Surrogate-model predictions

compound, theory, remark, result
SrCl2 (110)/Bi12SiO20 (110) stack, ML-estimated r²SCAN+rVV10, -, ideal work of separation (W_sep) 0.77 J m⁻²
LuPd (100)/monoclinic HfO2 (11-1) stack, ML-estimated r²SCAN+rVV10, this method failed a lab check: work of separation, ideal work of separation (W_sep) 2.26 J m⁻²
fcc Co (100)/YNiSb (100) stack, ML-estimated r²SCAN+rVV10, this method failed a lab check: work of separation, ideal work of separation (W_sep) 2.21 J m⁻²
Ce (111) on top of V-terminated V2AlC (0001), ML-estimated r²SCAN+rVV10, "this method has passed no lab check, and failed one on pairs that react", separation work 3.39 J m⁻²
TiN (100)/AgAlSe2 (101) stack, ML-estimated r²SCAN+rVV10, this method failed a lab check: work of separation, ideal work of separation (W_sep) 1 J m⁻²
Sr (0001)/BaMoO4 (101) stack, ML-estimated r²SCAN+rVV10, this method failed a lab check: work of separation, ideal work of separation (W_sep) 0.82 J m⁻²
P21/m HfTe3(001) on Fm-3m NbN(100), ML-estimated r²SCAN+rVV10, -, ideal work of separation (W_sep) 1.09 J m⁻²
SrHg (100)/NiSb2 (101) stack, ML-estimated r²SCAN+rVV10, -, ideal work of separation (W_sep) 1.64 J m⁻²
Pm-3m YB6(111) on Pm-3m Pd3Sn(111), ML-estimated r²SCAN+rVV10, -, ideal work of separation (W_sep) 2.84 J m⁻²
IrO2 (100)/HgCdO2 (11-1) stack, ML-estimated r²SCAN+rVV10, this method failed a lab check: work of separation, ideal work of separation (W_sep) 1.45 J m⁻²
Ho (10-10)/CaO (100) stack, ML-estimated r²SCAN+rVV10, this method failed a lab check: work of separation, ideal work of separation (W_sep) 1.09 J m⁻²
PtGeSe (010)/PbZrO3 (001) stack, ML-estimated r²SCAN+rVV10, -, ideal work of separation (W_sep) 0.73 J m⁻²
HfSi2 (001)/TiAl3 (001) stack, ML-estimated r²SCAN+rVV10, -, ideal work of separation (W_sep) 3.22 J m⁻²
BaAg5 (11-21)/SrCaSi (001) stack, ML-estimated r²SCAN+rVV10, this method failed a lab check: work of separation, ideal work of separation (W_sep) 1.31 J m⁻²
P6422 TaSi2(10-11) on P6/mmm YSi2(11-20), ML-estimated r²SCAN+rVV10, -, ideal work of separation (W_sep) 2.17 J m⁻²
NbTe4 (111)/MgAu (111) stack, ML-estimated r²SCAN+rVV10, -, ideal work of separation (W_sep) 1.29 J m⁻²
NdSe (100)/Y3Ge5 (001) stack, ML-estimated r²SCAN+rVV10, -, ideal work of separation (W_sep) 1.42 J m⁻²
P63/mmc Nb2GaC(0001) on P63/mmc Mg(10-11), ML-estimated r²SCAN+rVV10, -, ideal work of separation (W_sep) 3.07 J m⁻²
Ag3Sn (100)/Ta2Si (101) stack, ML-estimated r²SCAN+rVV10, -, ideal work of separation (W_sep) 2.57 J m⁻²
TiSi2 (111) (Fddd)/YAg (100) stack, ML-estimated r²SCAN+rVV10, -, ideal work of separation (W_sep) 2.96 J m⁻²
PtCoO2 (0001)/Ta2C (01-11) stack, ML-estimated r²SCAN+rVV10, -, ideal work of separation (W_sep) 5.85 J m⁻²
SrTl (100)/LaPd3 (100) stack, ML-estimated r²SCAN+rVV10, -, ideal work of separation (W_sep) 2.88 J m⁻²
YGa2 (0001)/Ti3Al (10-10) stack, ML-estimated r²SCAN+rVV10, -, ideal work of separation (W_sep) 3.14 J m⁻²
hexagonal NbN (10-10)/Ti2InN (10-10) stack, ML-estimated r²SCAN+rVV10, -, ideal work of separation (W_sep) 2.23 J m⁻²
RuAl (100)/LaOCl (001) stack, ML-estimated r²SCAN+rVV10, this method failed a lab check: work of separation, ideal work of separation (W_sep) 1.16 J m⁻²
WSi2 (110)/TiSi2 (021) (Cmcm) stack, ML-estimated r²SCAN+rVV10, -, ideal work of separation (W_sep) 2.84 J m⁻²
LiZnP (110)/Rb2Se (110) stack, ML-estimated r²SCAN+rVV10, -, ideal work of separation (W_sep) 0.58 J m⁻²
P42/mnm IrO2(101) on R-3m CuCrO2(11-20), ML-estimated r²SCAN+rVV10, this method failed a lab check: work of separation, ideal work of separation (W_sep) 1.47 J m⁻²
La2BiO2 (103)/Pt2Ge (10-10) stack, ML-estimated r²SCAN+rVV10, -, ideal work of separation (W_sep) 1.71 J m⁻²
PdCu3 (110)/CuAl2 (101) stack, ML-estimated r²SCAN+rVV10, -, ideal work of separation (W_sep) 3.5 J m⁻²
Pm-3m HoMg(110) on P-3m1 HfS2(0001), ML-estimated r²SCAN+rVV10, this method failed a lab check: work of separation, ideal work of separation (W_sep) 1.64 J m⁻²
LiZnP (110)/SrF2 (110) stack, ML-estimated r²SCAN+rVV10, -, ideal work of separation (W_sep) 1.03 J m⁻²